Machine-learning estimates, not calculations

Within ML-r2SCAN+rVV10, Pn-3m Cu2O(111) on P-3m1 Nd2O2S(0001) is found to have a work of separation (WoS) of 1.31 J m-2.
Within ML-r2SCAN+rVV10, Pm-3m Cu3Au(111) on C2/m ZnV2O6(001) (remark: this method failed a lab check: work of separation) is found to have a work of separation (WoS) of 0.9 J m-2.
Fm-3m Pb(100)/I-4 ZnGa2S4(100) was studied in ML-r2SCAN+rVV10 (remark: this method failed a lab check: work of separation), where its work of separation (WoS) equals 0.43 J m-2.
Pnnm RuAs2(010)/F-43m ZrCoBi(110) was studied in ML-r2SCAN+rVV10, where its work of separation (WoS) equals 1.93 J m-2.
Within ML-r2SCAN+rVV10, Fm-3m HfB12(100)/I4/mcm Cr5B3(001) is found to have a work of separation (WoS) of 6.31 J m-2.
Within ML-r2SCAN+rVV10, P63/mmc V2AlC(0001)/Pnna SnWO4(010) (remark: this method failed a lab check: work of separation) is found to have a work of separation (WoS) of 1.35 J m-2.
P4/mmm TiAlN2(001) [rock salt (100)]/Fm-3m PbTe(100) was studied in ML-r2SCAN+rVV10 (remark: this method failed a lab check: work of separation), where its work of separation (WoS) equals 0.97 J m-2.
P4/mbm Nb3Si2(100)/Pm-3m TmIn3(110) was studied in ML-r2SCAN+rVV10, where its work of separation (WoS) equals 2.81 J m-2.
Within ML-r2SCAN+rVV10, Pm-3n Nb3Au(110)/Fm-3m Ni(110) is found to have a work of separation (WoS) of 4.95 J m-2.
P4/mmm FePt(100)/Fm-3m Ac(110) was studied in ML-r2SCAN+rVV10, where its work of separation (WoS) equals 3.16 J m-2.
Fd-3m YIr2(111)/P-62m TaN(11-20) was studied in ML-r2SCAN+rVV10, where its work of separation (WoS) equals 3.17 J m-2.
Pm-3m ScRh3(110)/Cmm2 V2MoO8(010) was studied in ML-r2SCAN+rVV10 (remark: this method failed a lab check: work of separation), where its work of separation (WoS) equals 2.94 J m-2.
Within ML-r2SCAN+rVV10, F-43m AlP(110) on Fm-3m SrS(100) is found to have a work of separation (WoS) of 0.45 J m-2.
Pnma Ni3B(010)/P6/mmm YCu5(0001) was studied in ML-r2SCAN+rVV10, where its work of separation (WoS) equals 4.47 J m-2.
Within ML-r2SCAN+rVV10, Fm-3m ZrN(100)/R3m NiS(10-11) is found to have a work of separation (WoS) of 2.06 J m-2.
Within ML-r2SCAN+rVV10, Pm-3m ZrIr3(111)/R-3m As(0001) is found to have a work of separation (WoS) of 2.36 J m-2.